- Mg8PdPt2 (Immm): ML-r²SCAN plasma frequency 5.60 eV
- Ca3EuFe2 (P4/mmm): ML-r²SCAN plasma frequency 2.16 eV
- Mn3HgSe6 (R-3m): ML-r²SCAN plasma frequency 2.29 eV
- Ce3Y3Ga14Pd4 (Cmmm): ML-r²SCAN plasma frequency 2.51 eV
- Ca4La2Pt3Rh3 (P2_1/m): ML-r²SCAN plasma frequency 2.46 eV
- Ti6Si8SbSe (Imm2): ML-r²SCAN plasma frequency 2.79 eV
- Pd3CuAs (P2_1/m): ML-r²SCAN plasma frequency 4.12 eV
- Th4RuIr (P2_1/c): ML-r²SCAN plasma frequency 2.47 eV
- FPtSi (I4_1md): ML-r²SCAN plasma frequency 4.29 eV
- Sc2MgRh (P4/mmm): ML-r²SCAN plasma frequency 4.06 eV
- Al10Ga9Si9Sn6Pd6 (R-3m): ML-r²SCAN plasma frequency 3.35 eV
- Ba8Sr5LaPd2 (R3m): ML-r²SCAN plasma frequency 1.23 eV